Estimates for ideal, clean interfaces

KMgF3(100)/KN3(112); ML-r2SCAN+rVV10; ideal work of separation: 0.5 J/m2
P63/mmc Tc(0001) on Pm-3n Mo3Si(111); ML-r2SCAN+rVV10; ideal work of separation: 5.4 J/m2
In(101)/Ni2In3(01-11); ML-r2SCAN+rVV10; ideal work of separation: 1.6 J/m2
Nb3Te(111)/LiTl(111); ML-r2SCAN+rVV10; ideal work of separation: 2.1 J/m2
Cu(100)/TiSi2(001) [Cmcm]; ML-r2SCAN+rVV10; ideal work of separation: 2.9 J/m2
P63/mmc BN(0001) on I-42d SiO2(101); ML-r2SCAN+rVV10; ideal work of separation: 0.2 J/m2
Cmcm V2B3(010) on P42/mnm RuO2(100); ML-r2SCAN+rVV10; ideal work of separation: 5.1 J/m2
WO3(001)/Ca3VN3(100); ML-r2SCAN+rVV10; ideal work of separation: 1.3 J/m2
Cu(110)/BaAu2O4(100); ML-r2SCAN+rVV10 (remark: this method failed a lab check: work of separation); ideal work of separation: 2.9 J/m2
LaMg3(111)/HoMg(110); ML-r2SCAN+rVV10; ideal work of separation: 1.7 J/m2
PtCoO2(01-12)/TaRu(101); ML-r2SCAN+rVV10; ideal work of separation: 3.7 J/m2
LaNi2(110)/Ba3SiO5(112); ML-r2SCAN+rVV10 (remark: this method failed a lab check: work of separation); ideal work of separation: 1.5 J/m2
B(11-20)/Sr3GeO(100); ML-r2SCAN+rVV10; ideal work of separation: 2.2 J/m2
Ti6Ge5(011)/Zr2InN(10-10); ML-r2SCAN+rVV10; ideal work of separation: 2.3 J/m2
Ta(110)/LaCuO3(11-20); ML-r2SCAN+rVV10; ideal work of separation: 6 J/m2
Os(10-10)/SrMg2As2(10-11); ML-r2SCAN+rVV10 (remark: this method failed a lab check: work of separation); ideal work of separation: 2 J/m2
W2B(211)/YSb(100); ML-r2SCAN+rVV10; ideal work of separation: 2.3 J/m2
AcH2(111)/cubic La(111); ML-r2SCAN+rVV10; ideal work of separation: 1.5 J/m2
CoGe2(110)/LaLuO3(100); ML-r2SCAN+rVV10 (remark: this method failed a lab check: work of separation); ideal work of separation: 1.6 J/m2
Pm-3m LiTl(100) on P4/nmm TaMoN(001); ML-r2SCAN+rVV10; ideal work of separation: 1.4 J/m2
VNi3(112)/SnNb2O6(001); ML-r2SCAN+rVV10 (remark: this method failed a lab check: work of separation); ideal work of separation: 2 J/m2
β-W(100)/CaSO4(010); ML-r2SCAN+rVV10 (remark: this method failed a lab check: work of separation); ideal work of separation: 0.9 J/m2
RbAu(110)/Ar(110); ML-r2SCAN+rVV10; ideal work of separation: 0.1 J/m2
LaZn(110)/Ru(0001); ML-r2SCAN+rVV10; ideal work of separation: 3.4 J/m2